Estimated by a model fitted to DFT

the Ba(110)/BaWO4(101) interface was studied in ML-estimated r2SCAN+rVV10 (remark: this method failed a lab check: a work of adhesion's change between two substrates), where its work of separation equals 0.67 J m-2.

Within ML-estimated r2SCAN+rVV10, the W5Si3(100)/OsSi(100) interface (remark: this method failed a lab check: work of separation) is found to have a work of separation of 4.08 J m-2.

Within ML-estimated r2SCAN+rVV10, the SnSe(100) (Pnma)/Te(10-10) interface is found to have a work of separation of 0.35 J m-2.

Within ML-estimated r2SCAN+rVV10, the Re(0001)/GaAs(111)B interface (remark: this method failed a lab check: work of separation) is found to have a work of separation of 2.71 J m-2.

Within ML-estimated r2SCAN+rVV10, the A15 W(111)/Ti8C5(0001) interface is found to have a work of separation of 5.3 J m-2.

Within ML-estimated r2SCAN+rVV10, the Ta6S(100)/YNi2(100) interface is found to have a work of separation of 3.32 J m-2.

Within ML-estimated r2SCAN+rVV10, the CoGe2(201)/V3Ge(110) interface is found to have a work of separation of 4.42 J m-2.

the VN(100)/WN(0001) interface was studied in ML-estimated r2SCAN+rVV10, where its work of separation equals 3.73 J m-2.